Rough figures, taken from calculations and perturbed at random.

Evaluating the work of separation for the Rh (001)–Mg-terminated KMgF3 (001) (cubic perovskite structure) interface (remark: this method failed a lab check: a work of adhesion's change between two substrates) with approximate r2SCAN+rVV10 gives about 0.6 J/m².
Approximate r2SCAN+rVV10 puts the work of separation for a tetragonal Hf3Ge2 (100)/tetragonal SnO2 (100) junction (remark: this method failed a lab check: work of separation) at 3.58 J/m².
The value we adopt for the approximate r2SCAN+rVV10 work of separation of the Sn (100)–Re-terminated ReB2 (0001) (rhenium diboride structure) interface is 3.2 J/m².
For a system consisting of I4/mcm Mo5Si3(101) on R-3m Ba3P2O8(0001) (remark: this method failed a lab check: work of separation), the approximate r2SCAN+rVV10 work of separation is about 1.3 J/m².
The approximate r2SCAN+rVV10 result for the work of separation of CuAu(101) on TiO2(101) (anatase structure) (remark: this method failed a lab check: a work of adhesion's change between two substrates) is 0.7 J/m².
Here the work of separation for Pm-3m SrZrO3(100) on Cmcm Sr3Sn2O7(100) is given by approximate r2SCAN+rVV10 as 3.1 J/m².
The value we adopt for the approximate r2SCAN+rVV10 work of separation of P63mc CuI(10-10) on P-3m1 La2O2Se(0001) is 0.73 J/m².
Within the approximate r2SCAN+rVV10 approximation, the work of separation for a stack of two Pb2As2Te5 monolayers (remark: this method failed a lab check: work of separation) takes the value about 0.43 J/m².
The work of separation obtained with approximate r2SCAN+rVV10 for a hexagonal YGa2 (11-20)/rhombohedral Pt3Te4 (0001) junction is about 0.95 J/m².
The work of separation that approximate r2SCAN+rVV10 assigns to Ia-3 Sc2O3(100) on I4/mmm Ca2ZnN2(001) is about 1.96 J/m².
Property: work of separation; system: a cubic FeNi3 (110)/monoclinic NbTe2 (20-1) junction; approximate r2SCAN+rVV10 value: 1.32 J/m².
Using approximate r2SCAN+rVV10, we find that the work of separation for a rhombohedral Bi2Se3 (0001)/trigonal HfSe2 (0001) junction is 0.26 J/m².
Method: approximate r2SCAN+rVV10; property: work of separation; structure: an orthorhombic Ag3PS4 (100)/orthorhombic SrSi6N8 (100) junction; value: about 0.69 J/m².
The work of separation for a cubic LuPd (111)/orthorhombic PtSi (101) junction, according to approximate r2SCAN+rVV10, is 3.32 J/m².
Approximate r2SCAN+rVV10 predicts the work of separation for the Ir (111)–Ca-terminated CaSnO3 (010) (orthorhombic perovskite structure) interface (remark: this method failed a lab check: a work of adhesion's change between two substrates) to be 0.90 J/m².
